Estimated by a model fitted to DFT

| Formula | Symmetry | Case | Theory | Remark | Result |
|---|---|---|---|---|---|
| HfZrO4 | Pc | B on Hf's site next to a vacancy of Hf, an ordered alloy | surrogate HSE06 | - | binding energy (positive if they attract) (B_Hf(-1) + v_Hf(-1) → B_Hf–v_Hf(-2)) 0.85 eV |
| rutile TiO2 | - | C_O-La_Ti complex | ML-HSE06 | - | fixed-charge binding energy for C_O(0) + La_Ti(-1) → C_O–La_Ti(-1) 0.22 eV |
| polar orthorhombic HfO2 | - | interstitial H next to interstitial Na | surrogate HSE06 | - | binding energy of the pair in charge state 0 0.42 eV |
| zircon-type ZrSiO4 | - | nearest-neighbor pair of a Fe_i interstitial and a Sb_Zr substitution | estimated HSE06 | shallow levels aren't counted | -1/-2 charge-state transition energy above the VBM 6.26 eV |
| zinc-blende InP | - | 1NN complex of Ga occupying one P site with the Ga-on-P substitution | ML-estimated HSE06 | - | binding energy, neutral complex from neutral partners 0.85 eV |
| BeO | P63mc | Ti migration by the vacancy mechanism, wurtzite, on Be's site, paired with a vacancy of Be, charge -2 | estimated r2SCAN | - | hopping barrier for long-range diffusion 2.3 eV |
| tetragonal SrTiO3 | - | Cr_i defect in the first coordination shell of one C atom in an interstitial position | ML-estimated HSE06 | - | binding energy for C_i(+2) + Cr_i(+2) → C_i–Cr_i(+4) 0.3 eV |
| silicon | - | one S atom in place of a host Si atom as a nearest neighbour of an extra Li atom between lattice sites | surrogate HSE06 | - | binding energy evaluated at the valence band's top -0.7 eV |
| wurtzite GaN | P63mc | B on Ga's site next to interstitial Co | ML-predicted HSE06 | - | E_B (neutral) 0.78 eV |
| cuprite Cu2O | - | first-neighbour pair formed by substitutional Al on the Cu site and Si at a site normally held by Cu | estimated HSE06 | - | binding energy when E_F lies at mid-gap -0.12 eV |
| SiC | P63mc | Y on Si moving with a neighbouring V_Si [0], 4H | estimated r2SCAN | - | migration barrier 5.13 eV |
| zinc-blende SiGe | - | single Ge vacancy next to a single Bi atom replacing Si, an ordered alloy | estimated HSE06 | shallow levels aren't counted | transition level above valence band (-1/-2) 0.98 eV |
| β-Ga2O3 | - | one Mg atom in place of a host Ga atom and one Mn atom in place of a host Ga atom on neighbouring sites | ML-predicted HSE06 | - | complex binding energy for total charge 0 0.52 eV |
| germanium | - | Al at a site normally held by Ge with substitutional Te on the Ge site as its nearest neighbour | ML-HSE06 | - | pair binding energy (Al_Ge(-1) + Te_Ge(+2) → Al_Ge–Te_Ge(+1)) 0.84 eV |
| zinc-blende GaP | - | Ta on the Ga site paired with a Ga vacancy, q = -1 | ML-predicted r2SCAN | - | activation energy for migration 2.18 eV |
| MgO | - | +4 state of the Ge interstitial, rock-salt | surrogate r2SCAN | - | migration barrier 2.54 eV |
| rutile SnO2 | - | Ca replacing a Sn atom next to a F atom at an interstitial site | surrogate HSE06 | - | defect-pair binding energy for Ca_Sn(-1) + F_i(0) → Ca_Sn–F_i(-1) 1.2 eV |
| litharge-type SnO | - | +1 state of vacancy-mediated Br_O (V_O partner) | surrogate r2SCAN | - | diffusion barrier 2.55 eV |
| α-Al2O3 | - | Be_Al-Zn_Al complex | estimated HSE06 | shallow levels aren't counted | 0/-1 thermodynamic level (from VBM) 1.31 eV |
| In0.5Ga0.5As, with In and Ga in alternate (001) planes (the real alloy is mostly random) | - | Be on Ga's site next to Zr on In's site | estimated HSE06 | - | neutral binding energy 0.88 eV |
| cubic BN | - | nearest-neighbor pair of a H_i interstitial and niobium on the boron site | surrogate HSE06 | - | binding energy (positive if they attract) (between neutral defects) 2.44 eV |
| zincite (ZnO) | - | I substituting for O as a nearest neighbour of the Ta-on-Zn substitution | estimated HSE06 | - | association energy for I_O(+1) + Ta_Zn(+3) → I_O–Ta_Zn(+4) -1.46 eV |
| bulk 2H-MoS2 | - | Ga_S-Nb_Mo pair | surrogate HSE06 | - | reaction energy gain for Ga_S(-1) + Nb_Mo(-1) → Ga_S–Nb_Mo(-2) -0.73 eV |
| C | Fd-3m | La hopping via vacancies, diamond-cubic, on C's site, paired with a vacancy of C, charge +3 | estimated HSE06 | - | activation energy for migration 9.05 eV |
| wurtzite AlN | - | first-neighbour pair formed by substitutional Mg on the Al site and the Se-on-N substitution | ML-HSE06 | - | binding energy associated with Mg_Al(-1) + Se_N(+1) → Mg_Al–Se_N(0) 0.78 eV |
| rutile GeO2 | - | nearest-neighbor pair of a Ni atom at an interstitial site and Nb substituting for Ge | ML-predicted HSE06 | - | binding energy at E_F = the valence band's top -0.72 eV |
| β-Si3N4 | - | complex of a Ta atom occupying a Si site and a H atom at an interstitial site | estimated HSE06 | - | energy released by the reaction Ta_Si(+1) + H_i(+1) → Ta_Si–H_i(+2) -0.51 eV |
| NiSi | - | Y_Ni–V_Ni complex, orthorhombic | surrogate r2SCAN | - | migration barrier 2.63 eV |
| bulk 2H-WS2 | - | Ba on W's site next to Sr on W's site | estimated HSE06 | - | reaction energy gain for Ba_W(-1) + Sr_W(-1) → Ba_W–Sr_W(-2) 1.31 eV |
| TiSi2 | Fddd | Cd migration by the vacancy mechanism, C54, on Si's site, paired with a vacancy of Si | ML-r2SCAN | - | long-range migration barrier 1.36 eV |
| bixbyite Y2O3 | - | mobile interstitial B [+1] | ML-estimated r2SCAN | - | activation energy for migration 1.58 eV |
| monoclinic ZrO2 | P21/c | Cu interstitial and the Ti-on-Zr substitution on neighbouring sites | ML-estimated HSE06 | shallow levels aren't counted | ε(+2/+1) referenced to the valence band edge 2.37 eV |